Learned estimates of DFT results for real and hypothetical materials

When Ba12CaPt6 in Im-3 is calculated with ML-r²SCAN, the ΔHf is -0.61 eV per atom. When a Re (0001)/TiAl-terminated antiperovskite-type Ti3AlN (001) stack is calculated with ML-r2SCAN+rVV10 (remark: this method failed a lab check), the work of interfacial separation per unit area is 4.09 J m⁻². We ran ML-HSE on a Li substitutional on Zn in Zn3In2Se6 in R3 (remark: further charges may be stable) and found that its (-1/0) charge transition level above the VBM is 0.37 eV. When Fe on Mg's site in Mg3WN4 in Pmn21 is calculated with ML-HSE (remark: further charges may be stable), the (-1/0) charge transition level above the VBM is 4.21 eV. We ran ML-r2SCAN+D4 on In2SbAsS2 in P-1 and found that its shear modulus G is 14.7 GPa. When the (010) K2Ca4Si4As3P8 surface in Pna21 is calculated with an ML model of the study of adsorption in HSE06+D4 (starting from r2SCAN's structures), the energy of adsorption of CO from the D4-corrected HSE06 hybrid functional is -0.55 eV. We ran ML-r²SCAN on Na2Zn3F8 in C2/m and found that its high-frequency dielectric constant is 2.06. When CuZn(110) on LaOBr(001) (matlockite structure) is calculated with ML-r2SCAN+rVV10 with HSE06 band edges, the Schottky barrier to the conduction band is 1.93 eV. When ordered Sr0.5Ca0.5As in P-6m2 is calculated with ML-HSE, the high-frequency dielectric constant is 7.28. When the InAlP2 (001)/La3In interface is calculated with ML-r²SCAN, the interface energy is -2.07 J m⁻². When CsIr3Te8 in Fmm2 is calculated with ML-r²SCAN, the shear modulus G is 17.3 GPa. We ran ML-r2SCAN+rVV10 on TlRb3K4Br8 in R-3m and found that its electron band mass is 0.71 m_0. We ran ML-r²SCAN on Na3Sn2ClF6 in R-3c and found that its total (electronic + ionic) dielectric constant is 9.5. We ran ML-r²SCAN on Hf2SnGeO8 in I-42m and found that its total (electronic + ionic) dielectric constant is 19.8. When a-Si0.76Mg0.13Ti0.06Ta0.05Ox is calculated with an ML model of a learned potential, the mass density is 2.56 g/cm3. When ordered LaIn1.5Al2.5 in Ibam is calculated with ML-r²SCAN, the shear modulus G is 26.5 GPa. When the (02-21) HoCo12B6 surface in R-3m is calculated with ML-r²SCAN, the work function Φ is 4.41 eV. When Ca5(AsO4)3 in P63/m is calculated with ML-r²SCAN, the unscreened plasma frequency is 0.89 eV. When a-Si0.83La0.17Ox is calculated with an ML model of a learned potential, the mass density is 2.89 g/cm3. When IrO2 (101) on a Ta3N5 (110) substrate is calculated with ML-r2SCAN+rVV10 (remark: this method failed a lab check), the interface separation energy is 2.02 J m⁻². We ran an ML model of a dielectric-dependent hybrid+SOC on β-Al0.75In0.5Ga0.75O3/β-Ga2O3 on β-AlGaO3(−201) (remark: this method failed a lab check) and found that its Ec(β-Ga2O3) - Ec(β-Al0.75In0.5Ga0.75O3) is -0.10 eV. We ran ML-r2SCAN+U and HSE06 on NaSi2VO6 in C2/c and found that its high-frequency dielectric constant is 3.04. We ran ML-r2SCAN+rVV10 with HSE06 band edges on Ca4Sb2O (001) covered by Na3P (0001) and found that its Ev(Na3P) - Ev(Ca4Sb2O) is -0.48 eV. We ran ML-r²SCAN on La9Be3In5GeS22 in P-1 (remark: without LO-TO splitting) and found that its highest optical phonon frequency at Γ is 534 cm-1. We ran ML-r2SCAN+rVV10 on a-Se0.63Ge0.14Sb0.14In0.09 (remark: a learned potential made the glass) and found that its modulus of elasticity is 19.9 GPa. When MnPbO3 in Amm2 is calculated with ML-r2SCAN+rVV10, the estimated band gap Eg is 0.49 eV. We ran ML-r2SCAN+rVV10 on the (10-10) surface of SrAlSn in P63/mmc and found that its surface energy σ is 0.90 J m⁻². We ran ML-r2SCAN+rVV10 on NaTl2InBr4 in C2/m and found that its shear modulus G is 8.6 GPa. When Ca8YNiSn in I4cm is calculated with ML-r²SCAN, the unscreened plasma frequency is 1.86 eV. When Ca migration by the vacancy mechanism in Ca5Nb12Ni10O45 in P-4 (charge: 2, path: the easiest) is calculated with ML-HSE06 on a learned potential's paths, the diffusion barrier is 2.00 eV. When a-As0.49Sb0.27Si0.18Te0.06 is calculated with an ML model of a learned potential, the mass density is 4.93 g/cm3. We ran ML-r²SCAN on ScTi5N3 in C2/m and found that its shear modulus G is 118 GPa.